Machine-learning estimates, not calculations

We ran ML-predicted r2SCAN+rVV10 on Re (10$\bar{1}$0) on top of LuS (100) and found that its work of separation is 2.46 J/m2.

When Pt3Sn(111) on KMgF3(110) (cubic perovskite structure) is calculated with ML-predicted r2SCAN+rVV10 (remark: this method failed a lab check: a work of adhesion's change between two substrates), the work of separation is 0.46 J/m2.